Estimated by a model fitted to DFT

estimated r2SCAN meta-GGA predicts that diffusion of interstitial Au in ordered zinc-blende SiGe (charge state 0) has a migration barrier of 0.48 eV.
estimated HSE06 hybrid DFT predicts that diffusion of interstitial Fe in bulk 2H-WSe2 (charge state +2) has a migration barrier of 0.85 eV.
ML-predicted r2SCAN meta-GGA gives Cu migration by the interstitial mechanism in SiC (P63mc) (4H, charge +2) a migration barrier of 1.78 eV.
ML-r2SCAN meta-GGA predicts that Mn migration by the interstitial mechanism in GaP (F-43m) (zinc-blende, charge 0) has a migration barrier of 0.54 eV.